Learned estimates of DFT results for possibly hypothetical materials (not simulated directly):

Formula & Method & Remark & Work of interfacial separation per unit area [J/m2] \\
\hline
interface between AgMg(110) and orthorhombic perovskite-type LaGaO₃(120) & ML-r2SCAN+rVV10 & this method failed a lab check & 1.34 \\
interface between Sr(001) and VSi-terminated A15-type V₃Si(001) & ML-r2SCAN+rVV10 & this method failed a lab check & 1.76 \\
interface between Tl(0001) and rock salt-type MgO(110) & ML-r2SCAN+rVV10 & this method failed a lab check & 0.88 \\
Sc(0001) on TiO2(101) (rutile structure) & ML-r2SCAN+rVV10 & this method failed a lab check & 3.60 \\
interface between Sc(0001) and Sr-terminated orthorhombic perovskite-type SrHfO₃(010) & ML-r2SCAN+rVV10 & this method failed a lab check & 1.48 \\
interface between In(101) and rutile-type IrO₂(110) & ML-r2SCAN+rVV10 & this method failed a lab check & 2.40 \\
interface between Co(0001) and rutile-type RuO₂(110) & ML-r2SCAN+rVV10 & this method failed a lab check & 2.59 \\
interface between CuAu(101) and B-type pentoxide-type Nb₂O₅(111) & ML-r2SCAN+rVV10 & this method failed a lab check & 0.73 \\
interface between Cr(110) and B-terminated aluminium diboride-type NbB₂(0001) & ML-r2SCAN+rVV10 & this method failed a lab check & 5.00 \\
Cr(110) on MgTiO3(0001) (ilmenite structure) & ML-r2SCAN+rVV10 & this method failed a lab check & 1.31 \\
interface between CuPd(110) and C40-type TaSi₂(112̄1) & ML-r2SCAN+rVV10 & this method failed a lab check & 3.87 \\
interface between Fe(110) and Sn-terminated 211 MAX-type Ti₂SnC(0001) & ML-r2SCAN+rVV10 & this method failed a lab check & 3.29 \\
interface between Pt(111) and C40-type VSi₂(112̄1) & ML-r2SCAN+rVV10 & this method failed a lab check & 4.55 \\
interface between AgMg(110) and Ti-terminated aluminium diboride-type TiB₂(0001) & ML-r2SCAN+rVV10 & this method failed a lab check & 3.14 \\
interface between TiAl(101) and ζ-Fe2N-type V₂C(110) & ML-r2SCAN+rVV10 & this method failed a lab check & 4.01 \\
interface between In(101) and fluorite-type PbF₂(111) & ML-r2SCAN+rVV10 & this method failed a lab check & 0.41 \\
interface between Cd(0001) and fluorite-type ThO₂(110) & ML-r2SCAN+rVV10 & this method failed a lab check & 0.79 \\
interface between NiAl(110) and scheelite-type CaMoO₄(112) & ML-r2SCAN+rVV10 & this method failed a lab check & 0.70 \\
interface between Ca(001) and B-type pentoxide-type Nb₂O₅(111) & ML-r2SCAN+rVV10 & this method failed a lab check & 2.45 \\
interface between Re(0001) and MnP-type PdSi(111) & ML-r2SCAN+rVV10 & this method failed a lab check & 3.83 \\
interface between Pb(111) and antifluorite-type Li₂O(110) & ML-r2SCAN+rVV10 & this method failed a lab check & 0.53 \\
interface between Ta(110) and Fe2P-type Pd₂Si(112̄1) & ML-r2SCAN+rVV10 & this method failed a lab check & 4.11 \\
interface between Tl(0001) and tugarinovite-type MoO₂(100) & ML-r2SCAN+rVV10 & this method failed a lab check & 0.79 \\
CuPd(110) on W-ended W2B(001) (CuAl2 structure) & ML-r2SCAN+rVV10 & this method failed a lab check & 4.79 \\
interface between Pt(111) and Ti-terminated aluminium diboride-type TiB₂(0001) & ML-r2SCAN+rVV10 & this method failed a lab check & 6.21 \\
interface between Ag(111) and cubic perovskite-type SrMoO₃(110) & ML-r2SCAN+rVV10 & this method failed a lab check & 1.06 \\
TiN(001) on Nb2O5(100) (B-type pentoxide structure) & ML-r2SCAN+rVV10 & this method failed a lab check & 1.39 \\
Ta(110) on ThO2(110) (fluorite structure) & ML-r2SCAN+rVV10 & this method failed a lab check & 1.62 \\
interface between Nb(110) and Mo-terminated CuAl2-type Mo₂B(001) & ML-r2SCAN+rVV10 & this method failed a lab check & 5.06 \\
interface between Nb(110) and rock salt-type VN(110) & ML-r2SCAN+rVV10 & this method failed a lab check & 4.39 \\
interface between Ag(001) and scheelite-type SrMoO₄(001) & ML-r2SCAN+rVV10 & this method failed a lab check & 0.52 \\
interface between CuAu(101) and K2NiF4-type Sr₂TiO₄(001) & ML-r2SCAN+rVV10 & this method failed a lab check & 0.92 \\